Estimates for ideal, clean interfaces

Q: What does surrogate r2SCAN+rVV10 give for the cubic LiZn (111)/trigonal Co2AlSi2 (01-11) interface?
A: The W_sep is 1.92 J/m^2.

Task: estimate the surrogate r2SCAN+rVV10 result for the cubic ZrO2 (111)/tetragonal NaMgAs (001) interface.
Answer: W_sep 0.46 J/m^2

Q: What does surrogate r2SCAN+rVV10 give for the cubic Laves phase MgCu2 (110)/hexagonal Mg (0001) interface?
A: The W_sep is 2.14 J/m^2.

Task: estimate the surrogate r2SCAN+rVV10 result for the cubic ZrIr3 (100)/face-centered cubic Au (110) interface.
Answer: W_sep 3.88 J/m^2

Q: What does surrogate r2SCAN+rVV10 give for Ti (0001) on a baddeleyite-type HfO2 (111) substrate (remark: this method failed a lab check: a work of adhesion's change between two substrates)?
A: The W_sep is 2.78 J/m^2.

Task: estimate the surrogate r2SCAN+rVV10 result for the loellingite FeAs2 (010)/orthorhombic CdP2 (010) interface.
Answer: W_sep 0.58 J/m^2

Task: estimate the surrogate r2SCAN+rVV10 result for I4/mcm TlInSe2(211) on Fm-3m PbS(100).
Answer: W_sep 0.41 J/m^2

Q: What does surrogate r2SCAN+rVV10 give for Pm-3m Ti3InN(100) on P63/mcm Y5Si3(10-10)?
A: The W_sep is 2.81 J/m^2.

Task: estimate the surrogate r2SCAN+rVV10 result for the rhombohedral SrSn2As2 (0001)/cubic Mg3NF3 (100) interface (remark: this method failed a lab check: work of separation).
Answer: W_sep 0.29 J/m^2

Task: estimate the surrogate r2SCAN+rVV10 result for Cr (110) on a TiO2-terminated BaTiO3 (001) substrate (remark: this method failed a lab check: a work of adhesion's change between two substrates).
Answer: W_sep 2.39 J/m^2

Task: estimate the surrogate r2SCAN+rVV10 result for the cubic ScSe (100)/monoclinic TiO (201) interface.
Answer: W_sep 1.31 J/m^2

Task: estimate the surrogate r2SCAN+rVV10 result for P4/mmm TaRu(101) on C2/m TaSb2(001).
Answer: W_sep 3.76 J/m^2

Q: What does surrogate r2SCAN+rVV10 give for Im-3m Mo(110) on P21/m Ir4Si5(001)?
A: The W_sep is 4.11 J/m^2.

Q: What does surrogate r2SCAN+rVV10 give for the cubic Mg2Ge (111)/cubic CaTe (100) interface?
A: The W_sep is 0.46 J/m^2.

Task: estimate the surrogate r2SCAN+rVV10 result for Pb (111) on a N-terminated ε-TaN-type TaN (11−21) substrate (remark: this method has passed no lab check, and failed one on pairs that react).
Answer: W_sep 1.27 J/m^2

Q: What does surrogate r2SCAN+rVV10 give for the cubic V3Sb (110)/cubic MgTe2 (110) interface (remark: this method failed a lab check: work of separation)?
A: The W_sep is 3.53 J/m^2.

Q: What does surrogate r2SCAN+rVV10 give for the orthorhombic V3B4 (001)/trigonal Te (10-10) interface (remark: this method failed a lab check: work of separation)?
A: The W_sep is 3.02 J/m^2.

Q: What does surrogate r2SCAN+rVV10 give for the cubic Ca (111)/tetragonal CuInSe2 (101) interface (remark: this method failed a lab check: work of separation)?
A: The W_sep is 1.97 J/m^2.

Task: estimate the surrogate r2SCAN+rVV10 result for Cmcm TaB(010) on R-3m Ti5Al2C3(0001).
Answer: W_sep 5.4 J/m^2

Q: What does surrogate r2SCAN+rVV10 give for the body-centered cubic V (100)/tetragonal NaMgAs (001) interface (remark: this method failed a lab check: work of separation)?
A: The W_sep is 0.79 J/m^2.

Task: estimate the surrogate r2SCAN+rVV10 result for the rhombohedral Pt3Te4 (0001)/cubic LaZn (111) interface.
Answer: W_sep 1.54 J/m^2

Task: estimate the surrogate r2SCAN+rVV10 result for the FeB-type ZrGe (001)/hexagonal Zr5Si3 (0001) interface.
Answer: W_sep 3.18 J/m^2

Q: What does surrogate r2SCAN+rVV10 give for Cu(001) on LaGaO3(100) (orthorhombic perovskite structure) (remark: this method failed a lab check: a work of adhesion's change between two substrates)?
A: The W_sep is 1.26 J/m^2.

Task: estimate the surrogate r2SCAN+rVV10 result for the orthorhombic Zr3AlN (001)/tetragonal Mo3B2 (201) interface.
Answer: W_sep 3.8 J/m^2